Crystal	Method	Remark	CBM of the second layer relative to the first layer [eV]
interface of In0.4375Ga0.5625As0.3125Sb0.6875 with In0.6875Al0.25Ga0.0625P0.375Sb0.625 grown on In0.75Al0.25As(001)	ML-HSE06+SOC	this method failed a lab check	0.3
interface of GaAs with In0.0625Al0.9375As0.5625P0.4375 grown on InP(001)	ML-HSE06+SOC	this method failed a lab check	0.2
interface of Hg0.375Cd0.125Mg0.5Te with Hg0.375Cd0.625S0.25Te0.75 grown on CdS0.375Te0.625(001)	ML-HSE06+SOC	this method failed a lab check	-0.7
interface of InP with Zn0.8125Cd0.1875S0.3125Se0.6875 grown on GaAs(110)	ML-HSE06+SOC	this method failed a lab check	0.1
interface of Ge with InxAl1−xAs (x = 0.125) grown on GaP(001)	ML-HSE06+SOC	this method failed a lab check	-0.3
interface of In0.6875Al0.3125As0.5625Sb0.4375 with HgxZn1−xTe (x = 0.25) grown on GaSb(110)	ML-HSE06+SOC	this method failed a lab check	0.5
interface of AlSb with ZnxCd1−xSe (x = 0.5) grown on In0.75Al0.25Sb(001)	ML-HSE06+SOC	this method failed a lab check	-1.1
interface of GaAs1−xPx (x = 0.8125) with AlAs grown on GaP(001)	ML-HSE06+SOC	this method failed a lab check	-0.5
interface of GaAs with In0.125Al0.75Ga0.125As grown on AlAs0.25P0.75(110)	ML-HSE06+SOC	this method failed a lab check	-0.3
interface of InAs1−xPx (x = 0.3125) with In0.0625Ga0.9375As0.875P0.125 grown on GaAs(110)	ML-HSE06+SOC	this method failed a lab check	0.4
interface of In0.3125Al0.1875Ga0.5As with Zn0.25Cd0.125Mg0.625Se grown on InP(001)	ML-HSE06+SOC	this method failed a lab check	0.5
In0.75Ga0.25As/In0.625Al0.375As on In0.375Al0.625As(001)	ML-HSE06+SOC	this method failed a lab check	0.5
interface of AlxGa1−xAs (x = 0.3125) with ZnSe grown on GaAs(110)	ML-HSE06+SOC	this method failed a lab check	-0.2
interface of InxAl1−xP (x = 0.75) with AlAs grown on Al0.9375Ga0.0625As0.3125P0.6875(001)	ML-HSE06+SOC	this method failed a lab check	-0.2
Si0.75Ge0.25/N on Ge0.9Sn0.1(001)	ML-HSE06+SOC	this method failed a lab check	0.6
interface of InxAl1−xAs (x = 0.5) with AlAs1−xSbx (x = 0.125) grown on In0.75Al0.25As(001)	ML-HSE06+SOC	this method failed a lab check	0.2